Formula  Theory  Remark  Change in threshold voltage [V]
amorphous SiO2/HfO2 gate stack with 50% Ba–50% Be oxide dipole layer  ML-r2SCAN  a learned potential made the glass; this method failed a lab check; the HfO2 is largely crystalline  -0.830
amorphous SiO2/HfO2 stack with a layer of tellurium oxide at a cation areal density of 10.9×10¹⁴ cm⁻²  ML-r2SCAN  a learned potential made the glass; this method failed a lab check; the HfO2 is largely crystalline  -0.913
amorphous SiO2/HfO2 gate stack with 75% Ba–25% Pb oxide dipole layer  ML-r2SCAN  a learned potential made the glass; this method failed a lab check; the HfO2 is largely crystalline  -1.317
amorphous SiO2/HfO2 gate stack with 50% V–50% Sr oxide dipole layer  ML-r2SCAN  a learned potential made the glass; this method failed a lab check; the HfO2 is largely crystalline  -0.637
amorphous SiO2/HfO2 gate stack with 50% Pb–50% Sr oxide dipole layer  ML-r2SCAN  a learned potential made the glass; this method failed a lab check; the HfO2 is largely crystalline  -1.103
amorphous SiO2/HfO2 gate stack with 75% La–25% Sc oxide dipole layer  ML-r2SCAN  a learned potential made the glass; this method failed a lab check; the HfO2 is largely crystalline  -0.540
amorphous SiO2/HfO2 gate stack with 75% Dy–25% Lu oxide dipole layer  ML-r2SCAN  a learned potential made the glass; this method failed a lab check; the HfO2 is largely crystalline  -0.346
amorphous SiO2/HfO2 gate stack with 75% Be–25% Gd oxide dipole layer  ML-r2SCAN  a learned potential made the glass; this method failed a lab check; the HfO2 is largely crystalline  -0.089
amorphous SiO2/HfO2 gate stack with 75% Cs–25% Ce oxide dipole layer  ML-r2SCAN  a learned potential made the glass; this method failed a lab check; the HfO2 is largely crystalline  -1.641
amorphous SiO2/HfO2 with an oxide layer of 75% Mg and 25% P  ML-r2SCAN  a learned potential made the glass; this method failed a lab check; the HfO2 is largely crystalline  -0.314
amorphous SiO2/HfO2 gate stack with 50% Po–50% Ti oxide dipole layer  ML-r2SCAN  a learned potential made the glass; this method failed a lab check; the HfO2 is largely crystalline  -0.741
amorphous SiO2/HfO2 with an oxide layer of 75% Pb and 25% Te  ML-r2SCAN  a learned potential made the glass; this method failed a lab check; the HfO2 is largely crystalline  -0.854
amorphous SiO2/HfO2 gate stack with 50% Ni–50% V oxide dipole layer  ML-r2SCAN  a learned potential made the glass; this method failed a lab check; the HfO2 is largely crystalline  -0.196
amorphous SiO2/HfO2 with an oxide layer of 50% Ba and 50% Gd  ML-r2SCAN  a learned potential made the glass; this method failed a lab check; the HfO2 is largely crystalline  -0.970
amorphous SiO2/HfO2 gate stack with 50% Ce–50% Ra oxide dipole layer  ML-r2SCAN  a learned potential made the glass; this method failed a lab check; the HfO2 is largely crystalline  -0.744
amorphous SiO2/HfO2 gate stack with 75% Zr–25% Pr oxide dipole layer  ML-r2SCAN  a learned potential made the glass; this method failed a lab check; the HfO2 is largely crystalline  -0.240
amorphous SiO2–HfO2 dielectric stack whose Dy–Gd–O interlayer contains 10.9×10¹⁴ cations per square centimetre (50% Dy and 50% Gd)  ML-r2SCAN  a learned potential made the glass; this method failed a lab check; the HfO2 is largely crystalline  -0.416
amorphous SiO2/HfO2 gate stack with 75% Ag–25% Ta oxide dipole layer  ML-r2SCAN  a learned potential made the glass; this method failed a lab check; the HfO2 is largely crystalline  -0.857
amorphous SiO2/HfO2 gate stack with 50% Mo–50% Po oxide dipole layer  ML-r2SCAN  a learned potential made the glass; this method failed a lab check; the HfO2 is largely crystalline  -0.794
amorphous SiO2/HfO2 with an oxide layer of 75% Ce and 25% Ac  ML-r2SCAN  a learned potential made the glass; this method failed a lab check; the HfO2 is largely crystalline  -0.512
amorphous SiO2/HfO2 gate stack with 75% Ta–25% Tl oxide dipole layer  ML-r2SCAN  a learned potential made the glass; this method failed a lab check; the HfO2 is largely crystalline  -0.452
amorphous SiO2/HfO2 with an oxide layer of 50% Ag and 50% Y, at 10.9×10¹⁴ cations/cm²  ML-r2SCAN  a learned potential made the glass; this method failed a lab check; the HfO2 is largely crystalline  -0.855
amorphous SiO2/HfO2 with an oxide layer of 75% Nd and 25% In  ML-r2SCAN  a learned potential made the glass; this method failed a lab check; the HfO2 is largely crystalline  -0.490
amorphous SiO2/HfO2 gate stack with 50% Ac–50% Zr oxide dipole layer  ML-r2SCAN  a learned potential made the glass; this method failed a lab check; the HfO2 is largely crystalline  -0.408
amorphous SiO2/HfO2 gate stack with 75% Mo–25% Ga oxide dipole layer  ML-r2SCAN  a learned potential made the glass; this method failed a lab check; the HfO2 is largely crystalline  -0.110
amorphous SiO2/HfO2 with an oxide layer of 50% Nb and 50% Ge  ML-r2SCAN  a learned potential made the glass; this method failed a lab check; the HfO2 is largely crystalline  -0.146
amorphous SiO2/HfO2 gate stack with 75% Zr–25% Te oxide dipole layer  ML-r2SCAN  a learned potential made the glass; this method failed a lab check; the HfO2 is largely crystalline  -0.308
amorphous SiO2/HfO2 gate stack with 75% Al–25% Ga oxide dipole layer  ML-r2SCAN  a learned potential made the glass; this method failed a lab check; the HfO2 is largely crystalline  0.195
amorphous SiO2/HfO2 gate stack with 50% Li–50% Te oxide dipole layer  ML-r2SCAN  a learned potential made the glass; this method failed a lab check; the HfO2 is largely crystalline  -0.943
amorphous SiO2/HfO2 with an oxide layer of 50% Ca and 50% W  ML-r2SCAN  a learned potential made the glass; this method failed a lab check; the HfO2 is largely crystalline  -0.493
amorphous SiO2/HfO2 with an oxide layer of 75% Te and 25% B  ML-r2SCAN  a learned potential made the glass; this method failed a lab check; the HfO2 is largely crystalline  -0.861
amorphous SiO2/HfO2 gate stack with 75% In–25% Ce oxide dipole layer  ML-r2SCAN  a learned potential made the glass; this method failed a lab check; the HfO2 is largely crystalline  -0.244